# Properties predicted by machine learning for materials that may not exist

## P63/mmc Zn(0001) on I41/amd ThSiO4(100)
ML-r²SCAN+rVV10 results
interfacial dipole energy: 0.59 eV

## LuTaO4(010) covered by monoclinic Al2O3(100)
ML-r²SCAN+rVV10 results
interfacial dipole energy: 0.18 eV

## cubic GaN(110) covered by LaCuO2(01-12)
ML-r²SCAN+rVV10 results
interfacial dipole energy: -1.40 eV

## I41md NbAs(001) on Pm-3m BaSnO3(100)
ML-r²SCAN+rVV10 results
interfacial dipole energy: 0.62 eV

## Si(110) covered by Fe4N(110)
ML-r²SCAN+rVV10 results
interfacial dipole energy: -1.09 eV

## hexagonal GaN(11-20) covered by Li(100)
ML-r²SCAN+rVV10 results
interfacial dipole energy: -1.46 eV

## Zr3GeO8(101) covered by Nb5Ge3(101)
ML-r²SCAN+rVV10 results
interfacial dipole energy: 0.73 eV

## KLaS2(0001) covered by Fe3Si(111)
ML-r²SCAN+rVV10 results
interfacial dipole energy: 3.53 eV